{"compound": "tetragonal CaGa2Te4", "space_group": "P4/nbm", "system": "vacant tellurium site, at the allowed chemical potentials that minimize its formation energy", "method": "ML-r2SCAN+rVV10 with HSE06 band edges", "remark": "further charges may be stable", "ΔHf (EF = E_VBM + Eg/2) [eV]": 1.74}